Surrogate-model predictions

{"formula": "monoclinic HfO2", "case": "Mg substituting for Hf next to B at a site normally held by Hf", "xc": "ML-estimated HSE06", "remark": "shallow levels aren't counted", "distance of the 0/-1 level below the conduction band [eV]": 4.58}